Surrogate-model predictions for known or invented materials:

Task: estimate the ML-r2SCAN with hybrid band edges result for amorphous Hf0.9Ga0.1O1.95 on 4H-SiC (remark: a learned potential made the glass; this method failed a lab check).
Answer: electron barrier from the semiconductor into the insulator 0.8 eV

Q: What does ML-r2SCAN with hybrid band edges give for amorphous In0.7Lu0.3O0.91B0.39 on AlGaAs2 (remark: a learned potential made the glass; this method failed a lab check)?
A: The electron barrier from the semiconductor into the insulator is -0.3 eV.

Q: What does ML-r2SCAN with hybrid band edges give for the a-La0.8Tm0.2O1.5/In2AsP heterojunction (remark: a learned potential made the glass; this method failed a lab check; 4f levels left out)?
A: The electron barrier from the semiconductor into the insulator is 2.9 eV.

Q: What does ML-r2SCAN with hybrid band edges give for the a-BLaO3/monolayer MoS2 heterojunction (remark: a learned potential made the glass; this method failed a lab check)?
A: The electron barrier from the semiconductor into the insulator is 3.7 eV.

Q: What does ML-r2SCAN with hybrid band edges give for the a-Y0.9Sc0.1O0.91N0.39/4H-SiC heterojunction (remark: a learned potential made the glass; this method failed a lab check)?
A: The electron barrier from the semiconductor into the insulator is -0.3 eV.

Task: estimate the ML-r2SCAN with hybrid band edges result for the a-Al0.7Si0.3O1.65/GaN heterojunction (remark: a learned potential made the glass; this method failed a lab check).
Answer: electron barrier from the semiconductor into the insulator 3.3 eV

Task: estimate the ML-r2SCAN with hybrid band edges result for the a-Y0.8Ge0.2O1.6/4H-SiC heterojunction (remark: a learned potential made the glass; this method failed a lab check).
Answer: electron barrier from the semiconductor into the insulator 0.2 eV

Q: What does ML-r2SCAN with hybrid band edges give for the a-Zr0.6Hf0.4O2/Si heterojunction (remark: a learned potential made the glass; this method failed a lab check)?
A: The electron barrier from the semiconductor into the insulator is 1.2 eV.

Task: estimate the ML-r2SCAN with hybrid band edges result for amorphous Zr0.9Ti0.1O1.71N0.19 on 4H-SiC (remark: a learned potential made the glass; this method failed a lab check).
Answer: electron barrier from the semiconductor into the insulator -0.1 eV

Task: estimate the ML-r2SCAN with hybrid band edges result for the a-Ti0.5Zr0.5O1.45N0.36/4H-SiC heterojunction (remark: a learned potential made the glass; this method failed a lab check).
Answer: electron barrier from the semiconductor into the insulator -0.6 eV

Task: estimate the ML-r2SCAN with hybrid band edges result for the a-Si0.8Tm0.2O1.9/GaN heterojunction (remark: a learned potential made the glass; this method failed a lab check; 4f levels left out).
Answer: electron barrier from the semiconductor into the insulator 3.6 eV

Task: estimate the ML-r2SCAN with hybrid band edges result for amorphous Tm2O3 on InGaP2 (remark: a learned potential made the glass; this method failed a lab check; 4f levels left out).
Answer: electron barrier from the semiconductor into the insulator 1.7 eV

Task: estimate the ML-r2SCAN with hybrid band edges result for amorphous Ho0.9Si0.1O1.55 on 4H-SiC (remark: a learned potential made the glass; this method failed a lab check; 4f levels left out).
Answer: electron barrier from the semiconductor into the insulator 0.3 eV

Task: estimate the ML-r2SCAN with hybrid band edges result for the a-Tm0.8Nb0.2O1.7/GaAs heterojunction (remark: a learned potential made the glass; this method failed a lab check; 4f levels left out).
Answer: electron barrier from the semiconductor into the insulator 1.6 eV

Task: estimate the ML-r2SCAN with hybrid band edges result for amorphous Hf0.9Ge0.1O1.9 on 4H-SiC (remark: a learned potential made the glass; this method failed a lab check).
Answer: electron barrier from the semiconductor into the insulator 0.9 eV

Q: What does ML-r2SCAN with hybrid band edges give for the a-Si0.7Dy0.3O1.85/InGaAs2 heterojunction (remark: a learned potential made the glass; this method failed a lab check; 4f levels left out)?
A: The electron barrier from the semiconductor into the insulator is 4.0 eV.

Q: What does ML-r2SCAN with hybrid band edges, after melting in r2SCAN give for the a-Hf0.9Si0.1O1.71N0.19/Si heterojunction (remark: this method failed a lab check)?
A: The electron barrier from the semiconductor into the insulator is 1.4 eV.

Q: What does ML-r2SCAN with hybrid band edges give for the a-Ga0.9B0.1O2.4/Si heterojunction (remark: a learned potential made the glass; this method failed a lab check)?
A: The electron barrier from the semiconductor into the insulator is 0.0 eV.

Q: What does ML-r2SCAN with hybrid band edges give for amorphous P2Ti2O7 on 4H-SiC (remark: a learned potential made the glass; this method failed a lab check)?
A: The electron barrier from the semiconductor into the insulator is 0.9 eV.

Q: What does ML-r2SCAN with hybrid band edges give for amorphous HfO2 on 3C-SiC (remark: a learned potential made the glass; this method failed a lab check)?
A: The electron barrier from the semiconductor into the insulator is 2.4 eV.

Q: What does ML-r2SCAN with hybrid band edges give for amorphous Be0.6P0.4O1.6 on GaN (remark: a learned potential made the glass; this method failed a lab check)?
A: The electron barrier from the semiconductor into the insulator is 4.2 eV.

Q: What does ML-r2SCAN with hybrid band edges give for amorphous Y0.8B0.2O1.5 on GaN (remark: a learned potential made the glass; this method failed a lab check)?
A: The electron barrier from the semiconductor into the insulator is 1.9 eV.

Q: What does ML-r2SCAN with hybrid band edges give for amorphous B2O3 on InAlAs2 (remark: a learned potential made the glass; this method failed a lab check)?
A: The electron barrier from the semiconductor into the insulator is 3.9 eV.

Q: What does ML-r2SCAN with hybrid band edges, after melting in r2SCAN give for the a-Ba0.8Sr0.2O/Si heterojunction (remark: this method failed a lab check)?
A: The electron barrier from the semiconductor into the insulator is 0.7 eV.